Surrogate-model predictions

| formula | space group | system | functional | remark | result |
|---|---|---|---|---|---|
| wurtzite gallium mononitride | P63mc, No. 186 | nearest-neighbor Fe_Ga–Y_Ga pair | ML-estimated HSE06 | - | E_bind for Fe_Ga^0 + Y_Ga^0 + h⁺ -> (Fe_Ga–Y_Ga)^1+ (energy released on pairing) 0.13 eV |
| diamond cubic elemental silicon | - | nearest-neighbor Ag_Si–Au_Si pair | estimated HSE06 | shallow levels aren't counted | (1-/2-) defect level above the top of the valence band 1.05 eV |
| wurtzite aluminium nitride | - | Hf–vacancy pair moving on the Al sublattice, 2- charge state | ML-estimated HSE06 | - | migration barrier 2.63 eV |
| 4H-carborundum | - | nearest-neighbor As_C–F_i pair | ML-predicted HSE06 | shallow levels aren't counted | (2+/0) defect level above the top of the valence band 0.44 eV |
| beta-gallium sesquioxide | C2/m, No. 12 | nearest-neighbor K_Ga–Cu_i pair | ML-estimated HSE06 | shallow levels aren't counted | (0/1-) defect level above the top of the valence band 2.7 eV |
| rock-salt zirconium(III) nitride | - | Zn–vacancy pair moving on the Zr sublattice | surrogate r2SCAN | - | migration barrier 3.46 eV |
| HfO2 | Pca21 | Al on Hf's site next to In on Hf's site | estimated HSE06 | - | E_bind for Al_Hf^0 + In_Hf^0 -> (Al_Hf–In_Hf)^0 (energy released on pairing) 1.24 eV |
| cubic diamond (carbon) | - | nearest-neighbor Sn_C–Zn_C pair | ML-predicted HSE06 | - | E_bind for Sn_C^0 + Zn_C^0 -> (Sn_C–Zn_C)^0 (energy released on pairing) 3.9 eV |
| monoclinic zirconium(IV) oxide | - | nearest-neighbor Ba_Zr–La_Zr pair | ML-predicted HSE06 | shallow levels aren't counted | (0/1-) defect level below the bottom of the conduction band 4.32 eV |
| alpha-aluminum(III) oxide | - | nearest-neighbor Sn_Al–Va_O pair | ML-HSE06 | - | E_bind for Sn_Al^1- + Va_O^1- -> (Sn_Al–Va_O)^2- (energy released on pairing) 2.45 eV |
| beta-trisilicon tetranitride | P63/m, No. 176 | nearest-neighbor Zr_Si–Na_i pair | ML-predicted HSE06 | shallow levels aren't counted | (1-/3-) defect level above the top of the valence band 5.7 eV |
| rock-salt magnesium monoxide | - | nearest-neighbor C_Mg–Fe_i pair | estimated HSE06 | shallow levels aren't counted | (0/1-) defect level above the top of the valence band 5.13 eV |
| low quartz (silicon(IV) oxide) | - | nearest-neighbor Sc_Si–Na_i pair | ML-predicted HSE06 | - | E_bind for Sc_Si^0 + Na_i^1+ -> (Sc_Si–Na_i)^1+ (energy released on pairing) 0.59 eV |
| InGaZnO4 | P2/m | Al on Ga's site next to Br on O's site, an ordered alloy | ML-predicted HSE06 | - | E_bind for Al_Ga^0 + Br_O^3+ -> (Al_Ga–Br_O)^3+ (energy released on pairing) 0.06 eV |
| wurtzite zinc monoxide | P63mc, No. 186 | nearest-neighbor Ag_Zn–Nb_Zn pair | ML-estimated HSE06 | - | E_bind for Ag_Zn^1- + Nb_Zn^2+ -> (Ag_Zn–Nb_Zn)^1+ (energy released on pairing) 1.12 eV |
| zircon-type ZrSiO4 | - | diffusion of interstitial Cd, neutral charge state | surrogate HSE06 | - | migration barrier 0.29 eV |